At the ML-r2SCAN level, CrPt on amorphous HfO2 (remark: a learned potential made the glass) shows a work of separation W_sep without relaxation of 2.6 J m⁻².
According to ML-r2SCAN, crystalline AlHf on amorphous ZrO2 (remark: a learned potential made the glass) has a work of separation W_sep without relaxation of 3.6 J m⁻².
At the ML-r2SCAN level, crystalline Zr3Hf on amorphous Al2O3, with 4.5 O/nm² at the interface (remark: a learned potential made the glass) shows a work of separation W_sep without relaxation of 2.8 J m⁻².
At the ML-r2SCAN level, Ta3W on amorphous HfSiO4 (remark: a learned potential made the glass) shows a work of separation W_sep without relaxation of 2.3 J m⁻².
According to ML-r2SCAN, Pd3Bi on amorphous HfSiO4 (remark: a learned potential made the glass) has a work of separation W_sep without relaxation of 0.3 J m⁻².
According to ML-r2SCAN, IrW on amorphous HfO2, with 4.5 O/nm² at the interface (remark: a learned potential made the glass) has a work of separation W_sep without relaxation of 3.0 J m⁻².
According to ML-r2SCAN, Sn3Rh on amorphous SiO2 (remark: a learned potential made the glass) has a work of separation W_sep without relaxation of 0.0 J m⁻².
According to ML-r2SCAN, Al3Fe on amorphous HfO2 (remark: a learned potential made the glass) has a work of separation W_sep without relaxation of 1.9 J m⁻².
At the ML-r2SCAN level, largely disordered CdBe on amorphous ZrO2, with 4.5 O/nm² at the interface (remark: a learned potential made the glass) shows a work of separation W_sep without relaxation of 4.1 J m⁻².
At the ML-r2SCAN level, largely disordered Sc on amorphous ZrO2 (remark: a learned potential made the glass) shows a work of separation W_sep without relaxation of 5.3 J m⁻².
According to ML-r2SCAN, crystalline Ti3WC4 on amorphous ZrO2 (remark: a learned potential made the glass) has a work of separation W_sep without relaxation of 1.6 J m⁻².
According to ML-r2SCAN, largely disordered Au3Lu on amorphous HfO2, with 2 O/nm² at the interface (remark: a learned potential made the glass) has a work of separation W_sep without relaxation of 3.6 J m⁻².
According to ML-r2SCAN, crystalline TaTiC2 on amorphous HfO2, with 7 O/nm² at the interface (remark: a learned potential made the glass) has a work of separation W_sep without relaxation of 2.7 J m⁻².
According to ML-r2SCAN, CaMg on amorphous Al2O3, with 4.5 O/nm² at the interface (remark: a learned potential made the glass) has a work of separation W_sep without relaxation of 2.6 J m⁻².
At the ML-r2SCAN level, Be3Ru on amorphous Al2O3 (remark: a learned potential made the glass) shows a work of separation W_sep without relaxation of 3.0 J m⁻².
At the ML-r2SCAN level, MnNi on amorphous Al2O3 (remark: a learned potential made the glass) shows a work of separation W_sep without relaxation of 1.6 J m⁻².
According to ML-r2SCAN, OsSc on amorphous ZrO2 (remark: a learned potential made the glass) has a work of separation W_sep without relaxation of 4.3 J m⁻².
At the ML-r2SCAN level, Pb3Sn on amorphous ZrO2 (remark: a learned potential made the glass) shows a work of separation W_sep without relaxation of 0.3 J m⁻².
At the ML-r2SCAN level, NiSi3 on amorphous HfO2 (remark: a learned potential made the glass) shows a work of separation W_sep without relaxation of 1.9 J m⁻².
According to ML-r2SCAN, Au3Ba on amorphous SiO2 (remark: a learned potential made the glass) has a work of separation W_sep without relaxation of 1.2 J m⁻².
According to ML-r2SCAN, PtHf on amorphous HfO2 (remark: a learned potential made the glass) has a work of separation W_sep without relaxation of 3.5 J m⁻².
According to ML-r2SCAN, Mo3Ga on amorphous HfSiO4 (remark: a learned potential made the glass) has a work of separation W_sep without relaxation of 0.9 J m⁻².
According to ML-r2SCAN, V3Ir on amorphous ZrO2 (remark: a learned potential made the glass) has a work of separation W_sep without relaxation of 3.5 J m⁻².
At the ML-r2SCAN level, OsHf on amorphous ZrO2 (remark: a learned potential made the glass) shows a work of separation W_sep without relaxation of 4.1 J m⁻².